All results below come from a machine-learned surrogate that estimates what the named method would give; none is a calculation or measurement. Some random noise has been added.

Density functional theory with surrogate HSE06 puts the binding energy (drop in energy from two distant neutral defects to one neutral pair) for the Cl interstitial and the Si-on-Sn substitution on neighbouring sites in litharge-type SnO at 2.59 eV.
We report the surrogate HSE06 binding energy for the nearest-neighbour configuration of a single Ca atom replacing Si and Mn substituting for Si in Si (Fd-3m) (remark: all defects neutral) as 1.8 eV.
System: substitutional Te at the junction of W5Si3 and Si(111) (remark: an idealized interface); functional: surrogate r2SCAN; segregation energy per atom (most stable interface position minus a position inside the semiconductor): about -1.5 eV.
If surrogate r2SCAN is used for Zn on a host lattice site at the plane of contact between VGe2 and Si(110) (remark: an idealized interface), the resulting bulk-to-interface transfer energy (dopant energy at the best interface site minus that in the semiconductor) is -1.57 eV.
Modelling a film of TiAl(101) on rhombohedral trifluoride-type AlF3(01-12) with Cl at a coverage of 2/3 ML at the interface (remark: this method failed a lab check: a work of adhesion's change between two substrates) with surrogate r2SCAN+rVV10, one finds that the relaxed work of separation (cost per unit area of detaching the film, with the impurity on the more favourable face) is 0.5 J/m².
Method: surrogate r2SCAN; property: interfacial dopant segregation energy; structure: the O_i defect placed at the RhSi-on-Si(110) interface (remark: an idealized interface); value: -0.45 eV.
Surrogate r2SCAN predicts the impurity-modified work of separation for Au(001) on CaMoO4(001) (scheelite structure) with B at a dose of 1.3e15 cm^-2 where the two meet (remark: not checked against measurements) to be about 0.42 J/m².
In surrogate HSE06, the pair binding energy associated with substitutional Y on the Si site as a nearest neighbour of Na at a site normally held by Si in hafnon, HfSiO4 (remark: all defects neutral) is 1.35 eV.
For ZnO (P63mc) with In occupying one Zn site sitting right next to H at a site normally held by O, the binding energy (separated minus paired, all defects neutral) expected from surrogate HSE06 is 0.69 eV.
Note that the surrogate HSE06 binding energy (separated minus paired, all defects neutral) for a monovacancy paired with one W atom in an interstitial position at nearest-neighbour distance in silicon is 3.34 eV.
What does surrogate HSE06 give for the pairing energy (isolated neutral defects minus neutral pair, positive if bound) of Al on a host lattice site as a nearest neighbour of one Ta atom in an interstitial position in Ge (Fd-3m)? 1.3 eV.
